Estimates for ideal, clean interfaces

Task: estimate the ML-predicted r2SCAN+rVV10 result for Im-3m K(110) on I4/mcm V5Si3(110).
Answer: separation work 1.15 J m⁻²

Q: What does ML-predicted r2SCAN+rVV10 give for the orthorhombic FeB(210)/orthorhombic YGe3(010) interface?
A: The separation work is 2.8 J m⁻².

Task: estimate the ML-predicted r2SCAN+rVV10 result for Fm-3m Pd(110) on Fm-3m PaAs(100).
Answer: separation work 4.08 J m⁻²

Task: estimate the ML-predicted r2SCAN+rVV10 result for the orthorhombic Rb2PtS2(011)/orthorhombic AlGaN2(010) [wurtzite (10-10)] interface.
Answer: separation work 0.55 J m⁻²

Task: estimate the ML-predicted r2SCAN+rVV10 result for the cubic Ir(111)/cubic SrCl2(111) interface (remark: this method failed a lab check: work of separation).
Answer: separation work 0.63 J m⁻²

Q: What does ML-predicted r2SCAN+rVV10 give for the monoclinic LaTaO4(001)/double perovskite Ca3WO6(010) interface?
A: The separation work is 1.71 J m⁻².

Task: estimate the ML-predicted r2SCAN+rVV10 result for P63/mmc Zn(0001) on C2/m BaBiO3(10-1) (remark: this method failed a lab check: work of separation).
Answer: separation work 1.57 J m⁻²

Q: What does ML-predicted r2SCAN+rVV10 give for the tetragonal MgSiAs2(100)/cubic Rb2Te(111) interface?
A: The separation work is 0.7 J m⁻².

Task: estimate the ML-predicted r2SCAN+rVV10 result for the cubic ZnSe(110)/orthorhombic La2TiO5(100) interface.
Answer: separation work 1.36 J m⁻²

Q: What does ML-predicted r2SCAN+rVV10 give for the D0a Cu3Al(100)/4H SiC(10-10) interface (remark: this method failed a lab check: work of separation)?
A: The separation work is 2.76 J m⁻².

Task: estimate the ML-predicted r2SCAN+rVV10 result for the hexagonal MoP(0001)/cubic ScAl3(111) interface.
Answer: separation work 4.2 J m⁻²

Task: estimate the ML-predicted r2SCAN+rVV10 result for the hexagonal WC(10-10)/hexagonal HfB2(10-11) interface.
Answer: separation work 4.33 J m⁻²